Predictions of a model fitted to DFT for possibly hypothetical materials

## Na₂Ag₆Ir₂Ru₆O₂₇ (Pm, monoclinic)
ML-PBEsol results
predicted band gap: 0.00 eV

## Co₄Ga (Fdd2, orthorhombic)
ML-r2SCAN results
predicted band gap: 0.00 eV

## Li4Ti11O24 (P1)
ML-r2SCAN results
predicted band gap: 3.22 eV

## K₃F₃Tl₂ (Cmcm, orthorhombic)
ML-r2SCAN results
predicted band gap: 0.10 eV